Rough figures, taken from calculations and perturbed at random

Within approximate HSE06, the O vacancy in the first coordination shell of the O monovacancy in β-Ga2O3 is found to have a pair binding energy for a Fermi level at the conduction band's bottom of 0.17 eV. The 1NN complex of Nb occupying one Hf site with S substituting for O in monoclinic HfO2 was studied in approximate HSE06 (remark: a level of Nb_Hf–S_O may be missing), where its binding energy of the pair in charge state +5 equals -0.88 eV. Within approximate HSE06, a single C interstitial next to Be at a site normally held by C in diamond (remark: Be_C–C_i(+2) has rearranged away from the named sites) is found to have a binding energy for E_F pinned at the valence band's top of 10.36 eV. Within approximate HSE06, the V_Se-H_i complex in 2H-WSe2 (P63/mmc) is found to have a binding energy (positive if they attract) (v_Se(0) + H_i(+1) → v_Se–H_i(+1)) of 0.68 eV. C on Si's site next to P on Ge's site in zinc-blende SiGe (F-43m) (an ordered alloy) was studied in approximate HSE06 (remark: C_Si–P_Ge(+1) can rearrange into a lower defect; C_Si(0) can rearrange into a lower defect), where its binding energy with the Fermi level at mid-gap equals -0.4 eV. Ca on Y's site next to interstitial H in bixbyite Y2O3 was studied in approximate HSE06, where its binding energy (attraction positive) for Ca_Y(-1) + H_i(-1) → Ca_Y–H_i(-2) equals 0.07 eV. C on O's site next to Zn on In's site in bixbyite In2O3 (Ia-3) was studied in approximate HSE06, where its Fermi-level-dependent binding energy at the conduction band's bottom equals 2.21 eV. Within approximate HSE06, Zr at a site normally held by La and the N_O substitutional defect side by side in hexagonal La2O3 (P-3m1) (remark: the host may rearrange around N_O(+2)) is found to have a fixed-charge binding energy for N_O(+2) + Zr_La(+1) → N_O–Zr_La(+3) of 0.13 eV. Within approximate HSE06, the Hf_Si-N_O complex in α-quartz SiO2 (P3221) (remark: the host may rearrange around Hf_Si–N_O(+4); Hf_Si–N_O(+4) may not be converged) is found to have a binding energy (positive if they attract) (Fermi level at the valence band's top) of 1.83 eV. Within approximate HSE06, a complex of Hf at a site normally held by Al and Ca occupying one Al site at nearest-neighbour separation in 2H-AlN is found to have a defect-pair binding energy for Ca_Al(-1) + Hf_Al(0) → Ca_Al–Hf_Al(-1) of 0.24 eV. Within approximate HSE06, the nearest-neighbour pair of Be substituting for Ga and a single Be atom replacing Ga in α-GaN is found to have a binding energy in the neutral charge state of 0.32 eV. A vacancy on the O sublattice next to an interstitial H atom in anatase TiO2 (I41/amd) was studied in approximate HSE06 (remark: the atom fills the vacancy), where its binding energy in the neutral charge state equals 0.89 eV. A selenium atom occupying an arsenic site paired with a vacant arsenic site in zinc-blende GaAs was studied in approximate HSE06 (remark: the host may rearrange around Se_As–v_As(0); Se_As–v_As can rearrange into a lower defect; v_As can rearrange into a lower defect), where its neutral binding energy equals 1.69 eV. F on O's site next to a vacancy of O in wurtzite ZnO was studied in approximate HSE06, where its binding energy associated with F_O(+1) + v_O(+2) → F_O–v_O(+3) equals -1.13 eV. The first-neighbour pair formed by substitutional Ga on the Al site and the C-on-Al substitution in alpha-Al2O3 was studied in approximate HSE06 (remark: C_Al–Ga_Al(-5) can rearrange into a lower defect; C_Al–Ga_Al(-5) has rearranged away from the named sites; the host may rearrange around C_Al–Ga_Al(-5); some electrons of C_Al–Ga_Al(-5) may be the host's own; C_Al–Ga_Al(-5) may not be converged; the host may rearrange around C_Al(-3); some electrons of Ga_Al(-2) may be the host's own), where its energy gain upon C_Al(-3) + Ga_Al(-2) → C_Al–Ga_Al(-5) equals 1.88 eV. Within approximate HSE06, a nearest-neighbor pair of phosphorus replacing a tellurium atom and phosphorus on the tellurium site in zinc-blende CdTe (F-43m) is found to have a binding energy (positive if they attract) (P_Te(-1) + P_Te(-1) → P_Te–P_Te(-2)) of -0.24 eV. The 1NN complex of H at an interstitial site with one Si atom in place of a host As atom in zinc-blende BAs was studied in approximate HSE06, where its fixed-charge binding energy for Si_As(-1) + H_i(+1) → Si_As–H_i(0) equals 2.07 eV. C at an interstitial site directly beside the Al_Si substitutional defect in 4H-SiC was studied in approximate HSE06, where its binding energy of the complex formed via Al_Si(-1) + C_i(0) → Al_Si–C_i(-1) equals 0.06 eV. The Sn_In-V_Zn pair in InGaZnO4 (P2/m) (an ordered alloy) was studied in approximate HSE06 (remark: Sn_In–v_Zn can rearrange into a lower defect), where its binding energy (positive if they attract) (Fermi level at the conduction band's bottom) equals 0.84 eV. C on S's site next to P on S's site in bulk 2H-MoS2 was studied in approximate HSE06, where its charge-neutral pair binding energy equals 0.54 eV. The nearest-neighbour configuration of the V_Zn defect and Cl substituting for S in zinc-blende ZnS was studied in approximate HSE06, where its complex binding energy with E_F at mid-gap equals 1.2 eV. Interstitial F next to interstitial F in germanium was studied in approximate HSE06, where its neutral-state association energy equals 0.97 eV. Within approximate HSE06, the Mg_Hf-Ta_Hf complex in Hf0.5Zr0.5O2 in hafnia's polar orthorhombic form, with Hf and Zr in alternate (001) planes is found to have a binding energy of the pair in charge state -1 of 0.49 eV. A vacancy left by a missing Zn atom paired with H at an interstitial site at nearest-neighbour distance in zinc-blende ZnSe was studied in approximate HSE06, where its binding energy (positive if they attract) (Fermi level at the conduction band's bottom) equals -0.08 eV.